# ML estimates for real and hypothetical materials (not simulated directly)

Formula & Symmetry & Case & Method & Result \\
\hline
SnNb(VO4)3 & R3c & (11-20) surface & ML-r2SCAN & ionisation energy 8.5 eV \\
HoRh2B2 & I4/mmm & (001) surface & ML-r2SCAN & electron work function 2.4 eV \\